Ta6NiSn (Pm-3) by ML-r²SCAN => spin polarisation at Fermi level -4 %
PtNiSb (F-43m) by ML-r²SCAN => interband ε2 (5 eV) 7.33
trigonal In2Ti3ZrC2 (P3m1, no. 156) by ML-r²SCAN => lowest plasma frequency 1.65 eV
hexagonal Y3Hf2Al2Te3Pd2 (P-6m2, no. 187) by ML-r2SCAN+rVV10 => reflectance (dip in reflectance) 36.0 %